Task: estimate the ML-rev-vdW-DF2 result for a (211)-oriented surface of Sc4GaS3 (scandium gallium sulfide) (space group Pm-3m).
Answer: work function 3.29 eV